| Compound | Space group | Method | Abbe number |
|---|---|---|---|
| V₄Mg₆BaO₁₇ | R3m | ML-r2SCAN shifted to the HSE06 gap | 28 |
| C10H14Cl2MnN2O2 | P-1 | ML-r2SCAN+rVV10 shifted to the HSE06 gap | 34 |
| C₂₂H₃₂N₂O₁₁ | P1 | ML-r2SCAN+rVV10 shifted to the HSE06 gap | 41 |
| PuLiCs₂I₆ | C2/m | ML-r2SCAN+rVV10 shifted to the HSE06 gap | 28 |
| Li₃PO₄ | Pmn2₁ | ML-r2SCAN shifted to the HSE06 gap | 91 |
| Mo₂SnCoLiO₇ | Pm | ML-r2SCAN+U shifted to the HSE06 gap | 11 |
| ScNaAs₂O₇ | C2 | ML-r2SCAN shifted to the HSE06 gap | 48 |
| WCrSrS₆ | P312 | ML-r2SCAN shifted to the HSE06 gap | 7 |